* (150) LaPd<sub>5</sub>Sn<sub>3</sub> surface in No. 63: ML-r2SCAN meta-GGA vacuum work function 4.00 eV
* NbSn3 in I4/mmm, (114) surface: ML-r2SCAN meta-GGA vacuum work function 4.26 eV
* (001) ordered Mg<sub>2</sub>Te<sub>0.5</sub>Se<sub>2.5</sub> surface in No. 87: ML-r2SCAN+rVV10 vacuum work function 4.66 eV
* (20-21) K<sub>3</sub>Sr<sub>6</sub>Ti<sub>12</sub>In<sub>2</sub>N<sub>6</sub>O<sub>11</sub> surface in No. 187: ML-r2SCAN+rVV10 vacuum work function 2.65 eV